Estimates only: a machine-learned model predicted what each named method would give, and no value below is a calculation or measurement. Some random noise has been added.

The interfacial segregation energy (energy at the preferred interface site, taking the semiconductor interior as zero) obtained with ML-DFT (r2SCAN) for the Al-on-Ge substitution at the boundary between Ge(100) and a film of Ti2N (remark: an idealized interface) is -0.92 eV.
For the solute segregation energy (energy with the dopant at its preferred interface site less that with it in the semiconductor) of an interface between LaGe and SiGe(100) containing substitutional C (remark: an idealized interface), ML-DFT (r2SCAN) yields 0.3 eV.
Within ML-DFT (r2SCAN), the segregation energy per atom (most stable interface position minus a position inside the semiconductor) for a substitutional C atom at the interface that Si(110) forms with Ga (remark: an idealized interface) comes to -0.4 eV.
In the case of a single N atom replacing Si sitting between the IrSi film and the Si(110) surface (remark: an idealized interface), the dopant segregation energy (best interface site relative to the semiconductor interior, negative if the interface is preferred) from ML-DFT (r2SCAN) is about -1.5 eV.
At the ML-DFT (r2SCAN) level, the interface segregation energy for Se occupying one Si site sitting between the ZrSi2 film and the SiGe(100) surface (remark: an idealized interface) is -2.17 eV.
Here the segregation energy (energy change on moving the dopant from inside the semiconductor to its most stable interface site) for the Ni3Ge/SiGe(100) heterointerface hosting the Sc interstitial (remark: an idealized interface) is given by ML-DFT (r2SCAN) as -3.2 eV.
The ML-DFT (r2SCAN) number for the interfacial dopant segregation energy of interstitial Mo at the interface of Mg on Si(100) (remark: an idealized interface) is about -1.5 eV.
